Machine-learning estimates, not calculations

Crystal; Symmetry; Case; Method; Binding energy of the complex for neutral defects (energy cost of separating the pair) [eV]
zinc-blende GaP; F-43m; S on P's site next to Ti on Ga's site; ML-predicted DFT-HSE06; 1.23
monoclinic HfO2; P21/c; As on O's site next to In on Hf's site; surrogate DFT-HSE06; 2.58